Properties predicted by machine learning for real and hypothetical materials (not simulated directly):

With ML-DFT (r2SCAN), we obtain for a neutral O vacancy in CaTm2O4 in Cmcm (O-rich) a formation energy of 7.07 eV.
With ML-r2SCAN+rVV10, we obtain for monoclinic Br2 Cs1 K1 (2 1 0) in C2/c an ionization potential of 5.85 eV.
With ML-DFT (r2SCAN), we obtain for a-Ti$_{0.48}$Al$_{0.39}$Ge$_{0.13}$O$_{1.8}$ (remark: a learned potential made the glass) a static dielectric constant of 15.9.
Calculations on the MoC(10$\bar{1}$1) (P$\bar{6}$m2)/SnO(001) (P4/nmm) interface with ML-r2SCAN+rVV10 with HSE06 band edges (remark: this method failed a lab check) yield an electron barrier of -0.21 eV.
Calculations on a-La$_{0.75}$Hf$_{0.25}$O$_{1.63}$ with ML-r2SCAN+rVV10 (remark: a learned potential made the glass) yield a density of 6.97 g/cm³.
With ML-r2SCAN+rVV10, we obtain for amorphous Sb54Zr24Ba22 oxynitride with 52% N (remark: a learned potential made the glass) a density of 5.53 g/cm³.
With ML-r2SCAN+rVV10, we obtain for orthorhombic S4 Sn1 Sr2 (1 1 0) in Ama2 a surface energy of 0.53 J/m2.
With ML-HSE06 with spin–orbit coupling, we obtain for an InAlSb (37.5% In)/InGaSb (43.75% In) heterostructure on a (001) GaSb substrate (remark: this method failed a lab check) a hole barrier from the first layer into the second of -0.28 eV.
Calculations on amorphous W72Ta14N14 with ML-DFT (r2SCAN) (remark: a learned potential made the glass) yield a density of 16.65 g/cm³.
Calculations on Mg/Zn site exchange in orthorhombic As4 Mg1 Zn1 in P222$_1$ (charge: 0) with ML-DFT (r2SCAN) yield an energy to exchange two nearby atoms of 0.11 eV.
With ML-r2SCAN+rVV10, we obtain for PdCoO$_2$(0001) (R$\bar{3}$m) on a ZnSiO$_3$(100) (C2/c) substrate (remark: this method failed a lab check) a work of separation of 2.21 J/m².
Calculations on Fe and Ga on each other's sites in GaFe6Ge6 in P6/mmm (charge: 0) with ML-DFT (r2SCAN) yield an energy to exchange two nearby atoms of 1.64 eV.